The following values are all machine-learning estimates of the named functional's results, rather than calculations or measurements. Some random noise has been added.

Within ML-DFT-r2SCAN, the interfacial segregation energy (energy at the preferred interface site, taking the semiconductor interior as zero) for phosphorus at a site normally held by Si at the interface of Si(110) with an overlayer of Hf5Ge3 (Mn5Si3 type) (remark: an idealized interface) comes to -1.61 eV.
The ML-DFT-r2SCAN functional places the best-site segregation energy for an interface between BaSi and Si(001) containing indium occupying one Si site (remark: an idealized interface) at -2.1 eV.
For Mg on B's site next to P on N's site in BN (F-43m), the ML-DFT-HSE06 binding energy E_b (energy released on pairing) for neutral defects is -0.1 eV.
For the interface segregation energy (lowest-energy interface site minus semiconductor bulk site) for interstitial gold at the interface of a-Nb2O5 on Si(001) (remark: an idealized interface; a learned potential made the glass), the ML-DFT-r2SCAN value is -3.2 eV.
ML-DFT-r2SCAN puts the work of separation for the interface between Au(001) and MoB2(10-14) containing 14.3 atoms of carbon per square nanometre (remark: not checked against measurements) at 0.1 J/m2.
The ML-DFT-HSE06 number for the binding energy (neutral defects, positive means attraction) of the Li-Ta pair (LiSi–TaZr) in ZrSiO4 (#141) is 6.1 eV.
Note on Ag(111) on Mo-ended Mo2B(001) with 4.4 nitrogen atoms per square nanometre where the two meet (remark: this method has passed no lab check, and failed one on pairs that react): relaxed adhesion energy (work per area to split the interface, minimized over which surface keeps the impurity) with ML-r²SCAN+rVV10 is 2.13 J/m2.
Property: interstitial trapping energy (energy before capture minus energy after, neutral charge states throughout); system: the Zn_i defect bound to a monovacancy with one Te substituted in its first shell in diamond cubic Si (Fd-3m); ML-DFT-HSE06 value: 4.8 eV.
For the Cu_i defect at the buried interface of Ga-covered Si(110) (remark: an idealized interface), we find the ML-DFT-r2SCAN segregation energy (best interface site versus semiconductor bulk, negative values favour pile-up) to be -2.06 eV.
The ML-DFT-HSE06 result for the association energy for neutral pair from neutral constituents (> 0 is attractive) of a sodium–magnesium defect pair (Na$_{\mathrm{Ge}}$–Mg$_{\mathrm{Ge}}$) in diamond-cubic germanium is 2.02 eV.
Result for the Au(111)/Ti-ended TiB2(0001) interface with 1.8 zirconium atoms per square nanometre (remark: this method has passed no lab check, and failed one on pairs that react), ML-r²SCAN+rVV10 level, relaxed work of separation (impurity left on the energetically preferred surface): 4.6 J/m2.
For an interface between a-Ga0.9Al0.1O1.5 and Si(001) containing one gallium atom in place of a host Si atom (remark: an idealized interface; a learned potential made the glass), the ML-DFT-r2SCAN dopant segregation energy (positive if the dopant prefers the semiconductor interior to every interface site) is 0.2 eV.
This section concerns one oxygen atom in an interstitial position at the interface that Ge(001) forms with a-Ti0.8Zr0.2O2 (remark: an idealized interface; a learned potential made the glass), whose interface segregation energy in ML-DFT-r2SCAN is -1.0 eV.
If you need the trapping energy (energy released when the neutral cluster binds one more neutral interstitial) for an extra boron atom between lattice sites bound to a monovacancy with one B substituted in its first shell in diamond cubic elemental silicon, ML-DFT-HSE06 gives 6.7 eV.
The ML-r²SCAN+rVV10 result for the relaxed interfacial work of separation of CuPd(110) on YF3(001) with 4.6 boron atoms per square nanometre where the two meet (remark: this method failed a lab check: a work of adhesion's change between two substrates) is 0.75 J/m2.
ML-DFT-r2SCAN segregation energy (minimum dopant energy over interface sites minus its energy within the semiconductor) for an extra hafnium atom between lattice sites located at the Si(001)/CuAl2 boundary (remark: an idealized interface): about -3.0 eV.
For carbon on a host lattice site at the buried interface of TiNi2Ga-covered Si(111) (remark: an idealized interface), the segregation energy (best interface site versus semiconductor bulk, negative values favour pile-up) expected from ML-DFT-r2SCAN is about 0.8 eV.
Method: ML-r²SCAN+rVV10; property: work of separation (relaxed separated slabs minus the joined interface, per unit area, with the impurity on its preferred side); structure: the CuPd(110)/PdCoO2(01-12) boundary decorated with carbon impurities at 9.7e14 cm⁻² (remark: this method has passed no lab check, and failed one on pairs that react); value: 1.4 J/m2.
